Properties predicted by machine learning for known or invented materials (not simulated directly).

an ML model of a learned potential run on amorphous Si60La36Ti4 oxynitride with 6% N finished: density ρ = 3.98 g/cm³